| Formula | Symmetry | Theory | Intraband plasma frequency [eV] |
|---|---|---|---|
| Hf6CrCo2Ge2 | Cmc21, #36 | ML-DFT-r2SCAN | 1.98 |
| PtAu2Ge6 | Immm | ML-DFT-r2SCAN | 5.06 |
| Al6Ni11Au7 | Fm-3m | ML-DFT-r2SCAN | 4.22 |
| MgCu4ZnAl2 | P4/mmm, #123 | ML-DFT-r2SCAN | 7.70 |